Output of a DFT surrogate for known or invented materials (not calculations)

## Sr24Ti7SiO40 (I-4m2, #119)
ML-r2SCAN+U results
remark: without LO-TO splitting
highest optical phonon frequency at Γ: 849 1/cm

## Ba2La4Bi2Te3O7 (P21, #4), calculated at 300 K
ML-r2SCAN+rVV10 results
lattice thermal conductivity κ_pure of isotopically pure material: 1.91 W/m·K

## Mn2Zn3Sb4 (R3m, #160)
ML-r2SCAN+rVV10 results
predicted band gap Eg: 0.00 eV

## amorphous Ti62Al23Bi8Ba7 oxide
ML-r2SCAN+rVV10 results
remark: a learned potential made the glass
formation energy per atom: -3.19 eV/atom

## Cd (Pm-3n, #223), Ni in dilute solid solution
ML-r2SCAN results
solution energy referenced to the solute's elemental chemical potential: 0.73 eV

## CaRh4Si3 (P4/mmm, #123)
ML-r2SCAN results
predicted band gap Eg: 0.00 eV

## Au(001) on ScPO4(100) (zircon structure)
ML-r2SCAN+rVV10 with HSE06 band edges results
Schottky barrier Φn: 2.48 eV

## KYZrO4 (Pmmn, #59)
ML-HSE06 results
predicted band gap Eg: 5.41 eV